formula; space group; case; theory; remark; ionization potential [eV]
(010) CuZnGaS3 surface; C222, #21; -; ML-r2SCAN+rVV10; -; 5.38
CdInGaSnN4; Pc; (010) surface; ML-DFT-r2SCAN; -; 5.28
(01-15) NaErO2 surface; R-3m, #166; -; ML-DFT-r2SCAN; 4f levels left out; 4.52
(100) CaZnO2 surface; Pna2_1, #33; -; ML-DFT-r2SCAN; -; 4.44
Sr2ZnSeO6; Fm-3m; (110) surface; ML-DFT-r2SCAN; -; 6.33
RbCdCl3; Pnma; (102) surface; ML-r2SCAN+rVV10; -; 7.02
(0001) YInN2 surface; P-3m1, #164; -; ML-r2SCAN+rVV10; -; 4.86
Fe3O4; P-421m; (301) surface; ML-r2SCAN+U; -; 5.10
(001) Cs2S2O5 surface; P2_1/m, #11; -; ML-DFT-r2SCAN; -; 4.97
ZrSi39C40; Cm; (010) surface; ML-DFT-r2SCAN; -; 5.43
(10-1) CdC4N2H14Br4 surface; P2_1/c, #14; -; ML-DFT-r2SCAN; -; 6.64
(10-10) Li11N4H surface; P6_3mc, #186; -; ML-DFT-r2SCAN; -; 2.47
(201) ordered Sc0.6In0.4N surface; P4/nmm, #129; -; ML-DFT-r2SCAN; -; 4.10
Zn4TeSe3; Pmn21; (110) surface; ML-r2SCAN+rVV10; -; 5.84
(0001) Al2CCl2 surface; P-3m1, #164; -; ML-r2SCAN+rVV10; -; 6.19
(121) SmCrS3 surface; Pnma, #62; -; ML-r2SCAN+U; 4f levels left out; 5.66